Machine-learning estimates, not calculations

Formula  Symmetry  System  Functional  Result
hafnium oxide  Pca21  Y_Hf–V_Hf pair  ML-DFT-HSE06  Eb (Y_Hf^{0} + V_Hf^{0} -> (Y_Hf-V_Hf)^{0}, > 0 is attractive) 0.88 eV
monoclinic zirconia  P21/c  Al_Zr–N_i pair  ML-estimated DFT-HSE06  Eb (neutral defects, > 0 is attractive) 2.89 eV
wurtzite GaN  P63mc  B on Ga's site next to Se on N's site  ML-estimated DFT-HSE06  Eb (B_Ga^{0} + Se_N^{+1} -> (B_Ga-Se_N)^{+1}, > 0 is attractive) 0.83 eV
wurtzite aluminum nitride  -  C_N–Mn_Al pair  ML-predicted DFT-HSE06  Eb (Fermi energy at the valence band edge, > 0 is attractive) -0.28 eV